Surrogate-model predictions

## ZrSi$_2$(021)/Ni$_3$Sn$_4$(001)
ML-r2SCAN+rVV10 results
interfacial work of separation: 2 J/m2

## interface between Cu(001) and CaTiO$_3$(001)
ML-r2SCAN+rVV10 results
remark: this method failed a lab check: a work of adhesion's change between two substrates
interfacial work of separation: 1 J/m2